Estimates for ideal, clean interfaces

surrogate r²SCAN+rVV10 gives hexagonal Co (0001) deposited on rhombohedral Sr3V2O8 (0001) (remark: this method failed a lab check: work of separation) a work of separation (WoS) of 0.59 J/m2. surrogate r²SCAN+rVV10 predicts that orthorhombic Cr3C (011) deposited on orthorhombic Ir2Si (010) has a work of separation (WoS) of 5.12 J/m2. surrogate r²SCAN+rVV10 gives Fe (110) on La2SiO5 (100) (remark: this method failed a lab check: a work of adhesion's change between two substrates) an interfacial cleavage energy of 1.2 J/m2. surrogate r²SCAN+rVV10 predicts that orthorhombic YGe3 (010) deposited on tetragonal InGaSb2 (001) [zincblende (100)] (remark: this method failed a lab check: work of separation) has a work of separation (WoS) of 1.68 J/m2. surrogate r²SCAN+rVV10 gives tetragonal Ta2Si (211) deposited on cubic SmRh (110) a work of separation (WoS) of 3.23 J/m2. surrogate r²SCAN+rVV10 predicts that cubic Ge (110) deposited on cubic AgCl (100) has a work of separation (WoS) of 0.84 J/m2. surrogate r²SCAN+rVV10 predicts that cubic ErMg (100) deposited on trigonal CaCd2As2 (0001) (remark: this method failed a lab check: work of separation) has a work of separation (WoS) of 2 J/m2. surrogate r²SCAN+rVV10 gives orthorhombic Pt2Ge3 (100) deposited on orthorhombic Cu2ZnSiS4 (010) (remark: this method failed a lab check: work of separation) a work of separation (WoS) of 1.16 J/m2. surrogate r²SCAN+rVV10 predicts that tetragonal WSi2 (101) deposited on cubic Ag (100) has a work of separation (WoS) of 2.31 J/m2. surrogate r²SCAN+rVV10 predicts that cubic Ta (110) deposited on rhombohedral KSmS2 (10-14) (remark: this method failed a lab check: work of separation) has a work of separation (WoS) of 1.6 J/m2. surrogate r²SCAN+rVV10 gives hexagonal Hf5Ge3 (0001) deposited on tetragonal YB4 (100) a work of separation (WoS) of 3.92 J/m2. surrogate r²SCAN+rVV10 gives P63/mmc Er(10-11) on Fm-3m LaBi(100) a work of separation (WoS) of 1.67 J/m2. surrogate r²SCAN+rVV10 predicts that cubic Al (110) deposited on cubic CoSi2 (111) has a work of separation (WoS) of 2.13 J/m2. surrogate r²SCAN+rVV10 predicts that cubic CoSi2 (110) deposited on cubic BaZrO3 (110) (remark: this method failed a lab check: work of separation) has a work of separation (WoS) of 1.52 J/m2. surrogate r²SCAN+rVV10 predicts that hexagonal Ru (0001) deposited on orthorhombic LaAsTe (100) (remark: this method failed a lab check: work of separation) has a work of separation (WoS) of 2.22 J/m2. surrogate r²SCAN+rVV10 predicts that tetragonal SrGa4 (101) deposited on orthorhombic ZrSi2 (021) has a work of separation (WoS) of 1.77 J/m2.